A fitted model's guesses (not first-principles results).

cubic ScSe [Fm-3m, cubic] was studied in ML-r2SCAN+rVV10, where its R(650 nm) equals 67.7 %.
Within ML-DFT-r2SCAN, orthorhombic Y3PtIr2InSn2 [Amm2, orthorhombic] is found to have a R(650 nm) of 45.1 %.